Estimated by a model fitted to DFT

Task: estimate the surrogate r2SCAN+rVV10 result for orthorhombic CrB(111) on top of fcc Co(100).
Answer: work of separation 4.83 J/m²

Task: estimate the surrogate r2SCAN+rVV10 result for P4/mmm TaRu(111) on P42/mnm RuO2(100).
Answer: work of separation 4.07 J/m²

Q: What does surrogate r2SCAN+rVV10 give for orthorhombic Mo$_2$C(101) on top of TaN(10-10) (P-62m)?
A: The work of separation is 4.86 J/m².

Q: What does surrogate r2SCAN+rVV10 give for Pca21 PtGeSe(010) on Cmcm SnSe(010)?
A: The work of separation is 0.46 J/m².

Q: What does surrogate r2SCAN+rVV10 give for cubic AlAs(110) on top of tetragonal ZnSnAs$_2$(110)?
A: The work of separation is 1.72 J/m².

Task: estimate the surrogate r2SCAN+rVV10 result for orthorhombic SrZrO$_3$(001) on top of cubic NaCl(100).
Answer: work of separation 0.5 J/m²

Q: What does surrogate r2SCAN+rVV10 give for L12 NbIr$_3$(110) on top of orthorhombic Ba$_2$ZnAs$_2$(010) (remark: this method failed a lab check: work of separation)?
A: The work of separation is 2.16 J/m².

Task: estimate the surrogate r2SCAN+rVV10 result for D8m V$_5$Si$_3$(100) on top of body-centered tetragonal In(001).
Answer: work of separation 2.94 J/m²

Q: What does surrogate r2SCAN+rVV10 give for orthorhombic BaPd(010) on top of trigonal BaMg$_2$P$_2$(0001) (remark: this method failed a lab check: work of separation)?
A: The work of separation is 0.71 J/m².

Q: What does surrogate r2SCAN+rVV10 give for orthorhombic Ni$_2$Ge(001) on top of orthorhombic Co$_2$Si(100)?
A: The work of separation is 4.56 J/m².

Task: estimate the surrogate r2SCAN+rVV10 result for NaCl-type HoS(100) on top of cubic SrTl(110).
Answer: work of separation 1.06 J/m²

Q: What does surrogate r2SCAN+rVV10 give for monoclinic ZrS$_3$(001) on top of tetragonal HfO$_2$(001)?
A: The work of separation is 0.33 J/m².

Task: estimate the surrogate r2SCAN+rVV10 result for hexagonal MoTe$_2$(0001) on top of orthorhombic SrV$_2$O$_6$(100).
Answer: work of separation 0.24 J/m²

Task: estimate the surrogate r2SCAN+rVV10 result for Ti-terminated Ti$_3$AlC$_2$(0001) (312 MAX type) with a Na(110) overlayer (remark: this method has passed no lab check, and failed one on pairs that react).
Answer: work of separation 1.31 J/m²

Task: estimate the surrogate r2SCAN+rVV10 result for cubic RuAl(100) on top of cubic LaRh$_2$(111).
Answer: work of separation 3.67 J/m²

Task: estimate the surrogate r2SCAN+rVV10 result for Cmcm ScSi(001) on Pnma FeB(001).
Answer: work of separation 2.77 J/m²

Q: What does surrogate r2SCAN+rVV10 give for I4/mmm Pt2Si(100) on I41/a BaMoO4(001) (remark: this method failed a lab check: work of separation)?
A: The work of separation is 0.59 J/m².

Task: estimate the surrogate r2SCAN+rVV10 result for Pnma Ni2Ge(101) on Im-3m Ta(110).
Answer: work of separation 4.5 J/m²

Task: estimate the surrogate r2SCAN+rVV10 result for fcc Pb(100) on top of D03 Fe$_3$Al(110).
Answer: work of separation 1.8 J/m²